These calculated values have been blurred a little, so none is exact.

This section concerns substitutional Tl on Ge or Si sites at the Si0.75Ge0.25/Si(110) interface (1.19×10¹⁴ cm⁻²) (remark: the alloy is an ordered stand-in), whose dopant energy difference (Si0.75Ge0.25 interior minus Si interior) in approximate HSE06 is -0.2 eV.
Turning to the AlN/GaN(0001) heterojunction with an interfacial Sb_N defect (2.85×10¹⁴ cm⁻²), the approximate HSE06 energy change on moving the impurity from the interior of GaN to the interior of AlN amounts to 1.87 eV.
The approximate r²SCAN result for the energy change on moving the impurity from the interior of GaN to the interior of AlN of Si in place of Al or Ga at the interface of AlN on GaN(0001) (2.85×10¹⁴ per cm²) is about 0.7 eV.
Applied to substitutional N on Ge or Si sites at the Si0.75Ge0.25/Si(110) interface (1.19×10¹⁴ cm⁻²) (remark: another sort of site lies lower; the alloy is an ordered stand-in), approximate r²SCAN gives the dopant energy difference (Si0.75Ge0.25 interior minus Si interior) as -0.2 eV.
If approximate r²SCAN is used for carbon occupying Ge or Si lattice sites at the interface of germanium on (110)-oriented silicon (1.59×10¹⁴ cm⁻²), the resulting solute energy difference (germanium interior minus silicon interior) is 0.14 eV.
Checked the approximate HSE06 solute energy difference (germanium interior minus silicon interior) for selenium occupying Ge or Si lattice sites at the interface of germanium on (001)-oriented silicon (1.69×10¹⁴ cm⁻²) and got about 0.2 eV.
For the partitioning energy (bulk Si minus bulk Si0.75Ge0.25) of S substituting for Ge or Si at the Si/Si0.75Ge0.25(001) interface (1.66×10¹⁴ cm⁻²) (remark: the alloy is an ordered stand-in), approximate r²SCAN yields about 0.04 eV.
Within the approximate HSE06 approximation, the energy change on moving the impurity from the interior of GaAs to the interior of Al0.5Ga0.5As for the Al0.5Ga0.5As/GaAs(001) heterojunction with an interfacial O_As defect (1.56×10¹⁴ cm⁻²) takes the value about -1.23 eV.
As for Bi in place of As at the interface of In0.25Ga0.75As on GaAs(001) (1.56×10¹⁴ per cm²), the energy change on moving the impurity from the interior of GaAs to the interior of In0.25Ga0.75As with approximate r²SCAN comes out at 0.1 eV.
The energy change on moving the impurity from the interior of GaAs to the interior of Al0.5Ga0.5As that approximate HSE06 assigns to Al- or Ga-site Be at the Al0.5Ga0.5As-on-GaAs(001) interface (1.56×10¹⁴ cm⁻²) is about 0.13 eV.
In the approximate r²SCAN description of substitutional As on Ge or Si sites at the Si0.75Ge0.25/Si(001) interface (1.69×10¹⁴ cm⁻²) (remark: the alloy is an ordered stand-in), the dopant energy difference (Si0.75Ge0.25 interior minus Si interior) is about 0.10 eV.
Turning to Cl in an interfacial interstitial site of the Ge-on-Si(111) heterostructure (1.95×10¹⁴ cm⁻²) (remark: another sort of site lies lower), the approximate HSE06 solute energy difference (germanium interior minus silicon interior) amounts to about -0.21 eV.
The approximate r²SCAN dopant energy difference (Si0.75Ge0.25 interior minus Si interior) for the hydrogen interstitial defect at the interface formed by Si0.75Ge0.25 on the (110) face of silicon (1.19×10¹⁴ cm⁻²) (remark: the alloy is an ordered stand-in) is about -0.09 eV.
Applied to Al- or Ga-site Si at the AlN-on-GaN(0001) interface (2.85×10¹⁴ cm⁻²), approximate r²SCAN gives the energy change on moving the impurity from the interior of GaN to the interior of AlN as about 0.58 eV.
